Surrogate-model predictions

We ran surrogate HSE06 on F on O's site next to Li on Hf's site in monoclinic HfO2 in P21/c and found that its binding energy E_b (isolated defects minus complex) for Fermi energy at mid-gap is 1.43 eV.